Surrogate-model predictions for known or invented materials:

Calculations on KGeBr2F (space group P6_3/m, #176) with ML-r2SCAN+rVV10 yield an electron effective mass m* of 0.68 mₑ.
With ML-DFT-r2SCAN, we obtain for RbRhO2 (space group I-42d, #122) an electron effective mass m* of 3.7 mₑ.
With ML-DFT-r2SCAN, we obtain for BiSbO4(OH)2 (space group P1, #1) an electron effective mass m* of 0.47 mₑ.
Calculations on Zn2ScPO6 (space group C2/c, #15) with ML-DFT-r2SCAN yield an electron effective mass m* of 0.50 mₑ.
Calculations on RbLiThCl6 (space group P21) with ML-r2SCAN+rVV10 yield an electron effective mass m* of 38 mₑ.
With ML-r2SCAN+rVV10, we obtain for Se12H21NO2 (space group P-1) an electron effective mass m* of 1.45 mₑ.
With ML-r2SCAN+rVV10, we obtain for C3H10Cl3NO3Pb (space group C2, #5) an electron effective mass m* of 0.92 mₑ.
With ML-r2SCAN+rVV10, we obtain for Ga20H20S2 (space group P-1) an electron effective mass m* of 0.50 mₑ.
Calculations on TlAsF4 (space group P2_1, #4) with ML-DFT-r2SCAN yield an electron effective mass m* of 1.39 mₑ.
With ML-r2SCAN+rVV10, we obtain for Ag2Au2SiSe4 (space group C2, #5) an electron effective mass m* of 0.29 mₑ.
Calculations on MnGe(BO3)2 (space group P4_122, #91) with ML-r2SCAN+U yield an electron effective mass m* of 0.59 mₑ.
Calculations on YHf2ZrN5 (space group Cm, #8) with ML-DFT-r2SCAN yield an electron effective mass m* of 0.59 mₑ.
Calculations on NaAgTc2O8 (space group P-3m1, #164) with ML-DFT-r2SCAN yield an electron effective mass m* of 5.1 mₑ.
With ML-r2SCAN+rVV10, we obtain for AgAcMo2O8 (space group C2/m, #12) an electron effective mass m* of 2.71 mₑ.
With ML-DFT-r2SCAN, we obtain for Ba5Na10Cd6Ni2H40 (space group P222_1, #17) an electron effective mass m* of 0.96 mₑ.
With ML-DFT-r2SCAN, we obtain for AgMnF6 (space group Cc) an electron effective mass m* of 3.9 mₑ.
With ML-r2SCAN+rVV10, we obtain for Cd3Ag2Cl6F2 (space group P2, #3) an electron effective mass m* of 0.38 mₑ.
With ML-r2SCAN+rVV10, we obtain for Zn3In2TeS7 (space group R3, #146) an electron effective mass m* of 0.48 mₑ.
With ML-r2SCAN+rVV10, we obtain for In2TeSe4 (space group P-1, #2) an electron effective mass m* of 0.29 mₑ.
Calculations on KSrInCl6 (space group P-31c, #163) with ML-r2SCAN+rVV10 yield an electron effective mass m* of 1.08 mₑ.
With ML-r2SCAN+rVV10, we obtain for C18H14OS2 (space group P-1, #2) an electron effective mass m* of 5.3 mₑ.
With ML-r2SCAN+rVV10, we obtain for K2BiScSe4 (space group P2/m) an electron effective mass m* of 0.61 mₑ.
With ML-r2SCAN+rVV10, we obtain for C28H20Br6N4 (space group P-1, #2) an electron effective mass m* of 5.3 mₑ.
With ML-DFT-r2SCAN, we obtain for ScPAl2S6 (space group C2/c) an electron effective mass m* of 1.25 mₑ.
Calculations on FrFe2Cl7 (space group Cm, #8) with ML-r2SCAN+U+rVV10 yield an electron effective mass m* of 31 mₑ.
With ML-r2SCAN+rVV10, we obtain for AgK2In2Cl7 (space group C2/m) an electron effective mass m* of 0.74 mₑ.
With ML-r2SCAN+U, we obtain for Ca3Ni4V(SO4)8 (space group C2/m, #12) an electron effective mass m* of 27.0 mₑ.
Calculations on Lu4Be3O9 (space group P2_1/c, #14) with ML-DFT-r2SCAN yield an electron effective mass m* of 0.50 mₑ.
With ML-r2SCAN+rVV10, we obtain for Li6CaCl4F4 (space group P-1) an electron effective mass m* of 0.60 mₑ.
Calculations on Ba5Al2Sb6 (space group Pnma, #62) with ML-r2SCAN+rVV10 yield an electron effective mass m* of 0.76 mₑ.
With ML-DFT-r2SCAN, we obtain for ZnF2 (zinc(II) fluoride) (space group P6_222, #180) an electron effective mass m* of 0.44 mₑ.
Calculations on AcZnGeH (space group P3m1) with ML-HSE06 with spin-orbit coupling where it matters, over all directions yield an electron effective mass m* of 0.242 mₑ.